Surrogate-model predictions for materials that may not exist (not calculations).

Calculations on NaLiPuS3 [P21/m] with ML-G0W0 with spin-orbit coupling yield a predicted energy band gap of 1.68 eV. Calculations on B2 Cr1 F8 [Ia-3d] with ML-hybrid DFT (HSE06) yield a predicted energy band gap of 4.42 eV.